ML-r2SCAN gives LiCrSnO4 in Imma (at 300 K) a lattice thermal conductivity (c) of 19.7 W/(m K).